Estimated by a model fitted to DFT

formula & theory & remark & result \\
\hline
cubic zinc sulfide (110)/trigonal calcium magnesium nitride (0001) interface & surrogate r²SCAN+rVV10 & - & separation work 0.78 J/m² \\
tetragonal MnIr(110)/trigonal platinum disulfide (0001) interface & surrogate r²SCAN+rVV10 & this method failed a lab check: work of separation & separation work 1.86 J/m² \\
Fm-3m AgBr(100) on F-43m CdS(100) & surrogate r²SCAN+rVV10 & - & separation work 0.82 J/m² \\
I41md NbAs(103) on P4/nmm LaCuOS(001) & surrogate r²SCAN+rVV10 & this method failed a lab check: work of separation & separation work 1.38 J/m² \\
rhombohedral barium titanate (11$\bar{2}$0)/tetragonal bismuth oxyselenide (103) interface & surrogate r²SCAN+rVV10 & - & separation work 0.95 J/m² \\
gold(111) bonded to lanthanum aluminate (10$\bar{1}$0) (rhombohedral perovskite structure) & surrogate r²SCAN+rVV10 & this method failed a lab check: a work of adhesion's change between two substrates & ideal work of separation (W$_{sep}$) 0.75 J/m² \\
Mg(0001) on Sr-ended SrMoO3(001) (cubic perovskite structure) & surrogate r²SCAN+rVV10 & this method has passed no lab check, and failed one on pairs that react & ideal work of separation (W$_{sep}$) 0.87 J/m² \\
P6/mmm NbB2(0001) on F-43m CdTe(111)B & surrogate r²SCAN+rVV10 & this method failed a lab check: work of separation & separation work 2.67 J/m² \\
cubic niobium carbide (100)/L21 Co$_{2}$FeAl(110) interface & surrogate r²SCAN+rVV10 & - & separation work 2.84 J/m² \\
cubic YMg(100)/cubic sodium chloride (100) interface & surrogate r²SCAN+rVV10 & this method failed a lab check: work of separation & separation work 0.7 J/m² \\
hexagonal magnesium(0001)/orthorhombic Sr$_{3}$P$_{4}$(110) interface & surrogate r²SCAN+rVV10 & this method failed a lab check: work of separation & separation work 0.71 J/m² \\
P21/m MoTe2(001) on P6422 TaSi2(0001) & surrogate r²SCAN+rVV10 & - & separation work 1.1 J/m² \\
cubic ZrRu(110)/hexagonal Ru$_{2}$B$_{3}$(10$\bar{1}$1) interface & surrogate r²SCAN+rVV10 & - & separation work 4.73 J/m² \\
gold(111) bonded to Mo-terminated trimolybdenum silicide (110) (A15 structure) & surrogate r²SCAN+rVV10 & this method has passed no lab check, and failed one on pairs that react & ideal work of separation (W$_{sep}$) 3.38 J/m² \\
hexagonal yttrium diboride (10$\bar{1}$0)/rock-salt indium monotelluride (100) interface & surrogate r²SCAN+rVV10 & - & separation work 1.84 J/m² \\
P63/mmc Ti(0001) on Imma BaAg2(011) & surrogate r²SCAN+rVV10 & - & separation work 1.99 J/m² \\
Ni(001) on MoO3(100) (molybdite structure) & surrogate r²SCAN+rVV10 & this method failed a lab check: a work of adhesion's change between two substrates & ideal work of separation (W$_{sep}$) 1.65 J/m² \\
monoclinic Ni$_{3}$Sn$_{4}$(001)/cubic trivanadium silicide (100) interface & surrogate r²SCAN+rVV10 & - & separation work 2.96 J/m² \\
Fm-3m Au(100) on I4/mcm Hf2Si(001) & surrogate r²SCAN+rVV10 & - & separation work 4.48 J/m² \\
orthorhombic FeAl$_{6}$(111)/face-centered cubic silver(111) interface & surrogate r²SCAN+rVV10 & - & separation work 2.09 J/m² \\
lead(111) bonded to zirconia(111) (baddeleyite structure) & surrogate r²SCAN+rVV10 & this method failed a lab check: a work of adhesion's change between two substrates & ideal work of separation (W$_{sep}$) 0.43 J/m² \\
Pm-3m RuAl(100) on R-3c AlF3(01-12) & surrogate r²SCAN+rVV10 & this method failed a lab check: work of separation & separation work 0.56 J/m² \\
hexagonal vanadium aluminum carbide (10$\bar{1}$0)/orthorhombic Ba$_{2}$ZnSb$_{2}$(110) interface & surrogate r²SCAN+rVV10 & this method failed a lab check: work of separation & separation work 1.04 J/m² \\
tetragonal dihafnium silicide (001)/cubic MgSe$_{2}$(100) interface & surrogate r²SCAN+rVV10 & this method failed a lab check: work of separation & separation work 3.55 J/m² \\
β-TeO$_{3}$(01$\bar{1}$2)/tetragonal Ba$_{2}$HfS$_{4}$(001) interface & surrogate r²SCAN+rVV10 & - & separation work 1.91 J/m² \\
WC-type molybdenum phosphide (0001)/cubic FeNi$_{3}$(111) interface & surrogate r²SCAN+rVV10 & - & separation work 4.86 J/m² \\
Cmcm ScGe2(010) on I4/mmm Pt2Si(100) & surrogate r²SCAN+rVV10 & - & separation work 2.99 J/m² \\
tetragonal Ti$_{5}$Te$_{4}$(110)/orthorhombic Sr$_{3}$GeO(010) interface & surrogate r²SCAN+rVV10 & this method failed a lab check: work of separation & separation work 1.07 J/m² \\
tetragonal iron(II) fluoride (110)/hexagonal zinc oxide (10$\bar{1}$0) interface & surrogate r²SCAN+rVV10 & - & separation work 1.13 J/m² \\
lead(111) bonded to magnesium aluminate (001) (spinel structure) & surrogate r²SCAN+rVV10 & this method failed a lab check: a work of adhesion's change between two substrates & ideal work of separation (W$_{sep}$) 0.41 J/m² \\
monoclinic Co$_{2}$Al$_{9}$(001)/cubic germanium telluride (100) interface & surrogate r²SCAN+rVV10 & this method failed a lab check: work of separation & separation work 1.53 J/m² \\
Fm-3m Au(111) on P42/mnm CoGa3(111) & surrogate r²SCAN+rVV10 & - & separation work 2.31 J/m² \\